Estimates, from a fitted model

Columns: ML-estimated fundamental gap [electronvolts]; ML-estimated heat of formation [eV/atom]
SnO1.16Se0.84: 1.7 -1.23
NaAsO0.3S1.7: 2.3 -0.78
BaTiN2: 1.6 -1.48
GdCd4B2.94Y0.06O10: 3.8 -2.29
NaFeSe2O6: 2.6 -1.34
H4Sn3C4Br4O4: 3.4 -0.70
In1.85ICo0.15S2F: 2.1 -1.11
Si0.28Ge0.72: 1.0 -0.03
orthorhombic thallium tin triiodide (space group Pna2_1): 2.0 -0.57
GaP2: 1.3 -0.36
YbMg2AgS4: 2.2 -1.55
SrEr2Si3O10: 6.9 -3.52
Mg2Ge0.85Si0.15: 0.70 -0.34
RbNaF2: 10.2 -2.92
Cs2SnI5.01Cl0.99: 1.5 -1.17
RbGa2I7: 3.0 -0.84